Machine-learning estimates, not calculations

hexagonal LaCu2 (0001) with a hexagonal TaB2 (10-12) overlayer by ML-r²SCAN+rVV10 → work of separation 3.47 J/m²
ε-GaSe (0001) with a hexagonal Si3N4 (0001) overlayer by ML-r²SCAN+rVV10 → work of separation 0.44 J/m²
P63/mmc Ta4AlC3(0001) on Fm-3m Co2MnGe(110) by ML-r²SCAN+rVV10 → work of separation 4.74 J/m²
Al3Sc (111)/SiO2 (100) (rutile structure) interface by ML-r²SCAN+rVV10 (remark: this method failed a lab check: a work of adhesion's change between two substrates) → work of separation 0.43 J/m²
Ti(0001) on Al-ended LiAlO2(101) (γ-LiAlO2 structure) by ML-r²SCAN+rVV10 (remark: this method failed a lab check: a work of adhesion's change between two substrates) → work of separation 2.57 J/m²
cubic PdCu3 (110) with a hexagonal ZrB2 (10-11) overlayer by ML-r²SCAN+rVV10 → work of separation 3.59 J/m²
cubic ZrRu (100) with a monoclinic TiO (20-1) overlayer by ML-r²SCAN+rVV10 → work of separation 3.49 J/m²
Pm-3m YZn(110) on F-43m BP(110) by ML-r²SCAN+rVV10 (remark: this method failed a lab check: work of separation) → work of separation 2.5 J/m²
I41/amd YSi2(103) on P-6m2 GaSe(0001) by ML-r²SCAN+rVV10 (remark: this method failed a lab check: work of separation) → work of separation 0.37 J/m²
Cu (111)/TiB (101) (FeB type) interface by ML-r²SCAN+rVV10 (remark: this method has passed no lab check, and failed one on pairs that react) → work of separation 3.07 J/m²
rhombohedral RbLaO2 (0001) with a cubic TiRu (110) overlayer by ML-r²SCAN+rVV10 (remark: this method failed a lab check: work of separation) → work of separation 0.51 J/m²
monoclinic BiVO4 (010) with a cubic Fe (110) overlayer by ML-r²SCAN+rVV10 (remark: this method failed a lab check: work of separation) → work of separation 1.84 J/m²
tetragonal HfH2 (112) with a tetragonal Fe2B (101) overlayer by ML-r²SCAN+rVV10 → work of separation 3.69 J/m²
CuZn (110)/VSi2 (0001) (C40 type) interface by ML-r²SCAN+rVV10 (remark: this method has passed no lab check, and failed one on pairs that react) → work of separation 2.83 J/m²
Cmcm TiSi2(021) on R3m InSe(0001) by ML-r²SCAN+rVV10 (remark: this method failed a lab check: work of separation) → work of separation 0.27 J/m²
rock-salt NdTe (100) with a WC-type ZrTe (11-20) overlayer by ML-r²SCAN+rVV10 → work of separation 1.03 J/m²